Estimates for ideal, clean interfaces

Q: What does surrogate r²SCAN+rVV10 give for R-3m Bi(01-12) on Pm-3m YMg(111)?
A: The work of separation is 2.2 J/m².

Q: What does surrogate r²SCAN+rVV10 give for Fm-3m Al(111) on Im-3m V(111)?
A: The work of separation is 4 J/m².

Q: What does surrogate r²SCAN+rVV10 give for cubic Xe(111) on a trigonal Ge2Sb2Te5(0001) substrate?
A: The work of separation is 0.2 J/m².

Task: estimate the surrogate r²SCAN+rVV10 result for fcc Ag(100) on a hexagonal AuSn(10-11) substrate.
Answer: work of separation 1.7 J/m²

Task: estimate the surrogate r²SCAN+rVV10 result for tetragonal Zr2Ni(101) on a hexagonal ZrNi3(10-10) substrate.
Answer: work of separation 4.1 J/m²

Task: estimate the surrogate r²SCAN+rVV10 result for orthorhombic AlGaN2(100) [wurtzite (11-20)] on a trigonal Er2O2Se(0001) substrate.
Answer: work of separation 1.9 J/m²

Task: estimate the surrogate r²SCAN+rVV10 result for oP10-CrB4(001) on a zinc-blende ZnTe(110) substrate (remark: this method failed a lab check: work of separation).
Answer: work of separation 1.2 J/m²

Task: estimate the surrogate r²SCAN+rVV10 result for Fd-3m LaNi2(110) on P21/m Zn3Mo2O9(001) (remark: this method failed a lab check: work of separation).
Answer: work of separation 1.7 J/m²

Task: estimate the surrogate r²SCAN+rVV10 result for orthorhombic Y4C5(010) on a cubic RuAl(100) substrate.
Answer: work of separation 4.3 J/m²

Q: What does surrogate r²SCAN+rVV10 give for tetragonal BaTiO3(100) on a perovskite YScO3(001) substrate?
A: The work of separation is 1.6 J/m².

Q: What does surrogate r²SCAN+rVV10 give for the interface between Sr(001) and PdSi(011) (remark: this method has passed no lab check, and failed one on pairs that react)?
A: The work of separation is 2.1 J/m².

Task: estimate the surrogate r²SCAN+rVV10 result for bcc K(110) on an orthorhombic Pd3S(001) substrate.
Answer: work of separation 1.5 J/m²

Task: estimate the surrogate r²SCAN+rVV10 result for C40 NbGe2(10-10) on an orthorhombic Si2CN4(100) substrate (remark: this method failed a lab check: work of separation).
Answer: work of separation 1.8 J/m²

Task: estimate the surrogate r²SCAN+rVV10 result for tetragonal Zr2Si(001) on a β′-NbRu(101) substrate.
Answer: work of separation 4.1 J/m²

Task: estimate the surrogate r²SCAN+rVV10 result for hcp Os(10-10) on a hexagonal GaN(10-10) substrate (remark: this method failed a lab check: work of separation).
Answer: work of separation 2.9 J/m²

Q: What does surrogate r²SCAN+rVV10 give for the interface between Ga(010) and B-terminated ScB2(11−21) (remark: this method has passed no lab check, and failed one on pairs that react)?
A: The work of separation is 2.5 J/m².

Task: estimate the surrogate r²SCAN+rVV10 result for P63/mmc NiSb(10-11) on Pnnm CrB4(100).
Answer: work of separation 3.9 J/m²

Task: estimate the surrogate r²SCAN+rVV10 result for anti-ThCr2Si2-type La2BiO2(101) on a δ-ZnCl2(110) substrate (remark: this method failed a lab check: work of separation).
Answer: work of separation 1.1 J/m²

Q: What does surrogate r²SCAN+rVV10 give for P63/mmc Mg(10-10) on I4/mmm MoSi2(001)?
A: The work of separation is 2.1 J/m².

Task: estimate the surrogate r²SCAN+rVV10 result for cubic ScPd3(100) on a cubic MgAl2O4(110) substrate (remark: this method failed a lab check: work of separation).
Answer: work of separation 1.7 J/m²

Q: What does surrogate r²SCAN+rVV10 give for hexagonal Re(0001) on a hexagonal AgCoO2(0001) substrate (remark: this method failed a lab check: work of separation)?
A: The work of separation is 2.7 J/m².

Task: estimate the surrogate r²SCAN+rVV10 result for Tl(0001) on TaB(111) (CrB structure) (remark: this method has passed no lab check, and failed one on pairs that react).
Answer: work of separation 1.7 J/m²

Q: What does surrogate r²SCAN+rVV10 give for the interface between CuAu(101) and Ta-terminated tungsten carbide-type TaN(10−12) (remark: this method has passed no lab check, and failed one on pairs that react)?
A: The work of separation is 3.6 J/m².

Q: What does surrogate r²SCAN+rVV10 give for cubic AcH2(111) on a cubic LaPt2(111) substrate?
A: The work of separation is 1.7 J/m².

Q: What does surrogate r²SCAN+rVV10 give for B2 TiRe(100) on a hexagonal Ru2B3(10-12) substrate?
A: The work of separation is 5.5 J/m².

Task: estimate the surrogate r²SCAN+rVV10 result for monoclinic TiO(001) on a monoclinic HfS3(001) substrate (remark: this method failed a lab check: work of separation).
Answer: work of separation 2 J/m²

Task: estimate the surrogate r²SCAN+rVV10 result for Fm-3m SrO(100) on P-421m BaSe3(001).
Answer: work of separation 0.4 J/m²

Q: What does surrogate r²SCAN+rVV10 give for cubic Lu2Ti2O7(110) on a rhombohedral BaGeF6(01-12) substrate?
A: The work of separation is 0.8 J/m².

Q: What does surrogate r²SCAN+rVV10 give for Be(0001) on HfSi(210) (FeB structure) (remark: this method has passed no lab check, and failed one on pairs that react)?
A: The work of separation is 2.8 J/m².

Task: estimate the surrogate r²SCAN+rVV10 result for P4/nmm Ta2Se(001) on Pbcm PbO(100) (remark: this method failed a lab check: work of separation).
Answer: work of separation 0.3 J/m²

Task: estimate the surrogate r²SCAN+rVV10 result for orthorhombic FeSe2(101) on an orthorhombic KNbO3(100) substrate.
Answer: work of separation 0.3 J/m²

Q: What does surrogate r²SCAN+rVV10 give for P-3m1 Ta2C(0001) on P-3m1 Pr2O2S(0001) (remark: this method failed a lab check: work of separation)?
A: The work of separation is 2.1 J/m².